Estimates for ideal, clean interfaces

SrTiO$_{3}$(100) [Pm-3m]/ScF$_{3}$(110) [Pm-3m] by estimated r2SCAN+rVV10 => work of separation 1.05 J/m²
ScS(100) [Fm-3m]/Cu$_{3}$VS$_{4}$(110) [P-43m] by estimated r2SCAN+rVV10 (remark: this method failed a lab check: work of separation) => work of separation 0.81 J/m²
Pbcn Mo2C(010) on P213 CoSi(111) by estimated r2SCAN+rVV10 => work of separation 4.46 J/m²
Fm-3m Rh(111) on R-3m KHoS2(0001) by estimated r2SCAN+rVV10 (remark: this method failed a lab check: work of separation) => work of separation 0.44 J/m²
NbB$_{2}$(11-20) [P6/mmm]/Ta$_{2}$C(01-11) [P-3m1] by estimated r2SCAN+rVV10 => work of separation 4.14 J/m²
TbMg(110) [Pm-3m]/PbS(100) [Fm-3m] by estimated r2SCAN+rVV10 (remark: this method failed a lab check: work of separation) => work of separation 1.96 J/m²
LaCd(110) [Pm-3m]/Ru$_{5}$Si$_{3}$(110) [Pbam] by estimated r2SCAN+rVV10 => work of separation 3.33 J/m²
TiN(100) [Fm-3m]/ScB$_{2}$(11-20) [P6/mmm] by estimated r2SCAN+rVV10 => work of separation 2.26 J/m²
CsBr(110) [Pm-3m]/SrZrO$_{3}$(110) [Pm-3m] by estimated r2SCAN+rVV10 => work of separation 0.75 J/m²
LaGa$_{2}$(10-11) [P6/mmm]/LaMg(100) [Pm-3m] by estimated r2SCAN+rVV10 => work of separation 1.84 J/m²
TaIr$_{3}$(111) [Pm-3m]/KPrTe$_{2}$(0001) [R-3m] by estimated r2SCAN+rVV10 (remark: this method failed a lab check: work of separation) => work of separation 0.56 J/m²
InBi(001) [P4/nmm]/TiC(100) [Fm-3m] by estimated r2SCAN+rVV10 => work of separation 0.65 J/m²
PdCoO$_{2}$(01-12) [R-3m]/AlNbO$_{4}$(001) [C2/m] by estimated r2SCAN+rVV10 (remark: this method failed a lab check: work of separation) => work of separation 1.2 J/m²
SrNbO$_{3}$(100) [Pnma]/RbCaF$_{3}$(110) [Pm-3m] by estimated r2SCAN+rVV10 (remark: this method failed a lab check: work of separation) => work of separation 0.86 J/m²
TiRe(110) [Pm-3m]/LaNi$_{2}$(100) [Fd-3m] by estimated r2SCAN+rVV10 => work of separation 3.79 J/m²
P-3m1 CaMg2As2(10-11) on Pmc21 AlInN2(110) [wurtzite (10-10)] by estimated r2SCAN+rVV10 => work of separation 1.39 J/m²
V$_{5}$Si$_{3}$(110) [I4/mcm]/LaTe(100) [Fm-3m] by estimated r2SCAN+rVV10 => work of separation 1.9 J/m²
Mg(0001) [P6$_{3}$/mmc]/CaMg$_{2}$Sb$_{2}$(0001) [P-3m1] by estimated r2SCAN+rVV10 (remark: this method failed a lab check: work of separation) => work of separation 0.7 J/m²
MoO$_{2}$(100) [P4$_{2}$/mnm]/NiS(02-21) [R3m] by estimated r2SCAN+rVV10 => work of separation 0.74 J/m²
Ni$_{2}$In$_{3}$(01-11) [P-3m1]/NbSe$_{2}$(0001) [P6$_{3}$/mmc] by estimated r2SCAN+rVV10 => work of separation 1.16 J/m²
I4/mcm Hf2Si(001) on Im-3m W(100) by estimated r2SCAN+rVV10 => work of separation 6.04 J/m²
Fm-3m ScS(100) on F-43m BN(110) by estimated r2SCAN+rVV10 (remark: this method failed a lab check: work of separation) => work of separation 1.47 J/m²
VIr$_{3}$(100) [Pm-3m]/TaB$_{2}$(0001) [P6/mmm] by estimated r2SCAN+rVV10 => work of separation 6.72 J/m²
K(110) on TaB(101) (CrB structure) by estimated r2SCAN+rVV10 (remark: this method has passed no lab check, and failed one on pairs that react) => work of separation 1.04 J/m²
TmNiSb(100) [F-43m]/GeO$_{2}$(100) [P4$_{2}$/mnm] by estimated r2SCAN+rVV10 => work of separation 1.57 J/m²
LiZn(110) [Fd-3m]/MgF$_{2}$(101) [P4$_{2}$/mnm] by estimated r2SCAN+rVV10 (remark: this method failed a lab check: work of separation) => work of separation 0.72 J/m²
NiSb$_{2}$(010) [Pnnm]/RbTbSe$_{2}$(10-14) [R-3m] by estimated r2SCAN+rVV10 (remark: this method failed a lab check: work of separation) => work of separation 0.4 J/m²
Ti(0001) [P6$_{3}$/mmc]/Sr$_{3}$Ti$_{2}$O$_{7}$(001) [I4/mmm] by estimated r2SCAN+rVV10 (remark: this method failed a lab check: work of separation) => work of separation 1.89 J/m²
Be(0001) [P6$_{3}$/mmc]/Ba$_{3}$P$_{4}$(010) [Fdd2] by estimated r2SCAN+rVV10 (remark: this method failed a lab check: work of separation) => work of separation 1.16 J/m²
Au(001)/C-terminated antiperovskite-structured Ti$_{3}$AlC(111) by estimated r2SCAN+rVV10 (remark: this method has passed no lab check, and failed one on pairs that react) => work of separation 3.01 J/m²
P4/mmm FePt(101) on Pnma CaZrO3(100) by estimated r2SCAN+rVV10 (remark: this method failed a lab check: work of separation) => work of separation 1.29 J/m²
Ni(111) on W2C(111) (ζ-Fe2N structure) by estimated r2SCAN+rVV10 (remark: this method has passed no lab check, and failed one on pairs that react) => work of separation 3.82 J/m²